Estimates, from a fitted model

# room-temperature ML-estimated direct energy gap for CaAs6S8O16
value = '4.2 eV'
# room-temperature ML-estimated direct energy gap for NiSb$_{0.4}$Nb$_{1.6}$O$_{6}$
value = '3.3 eV'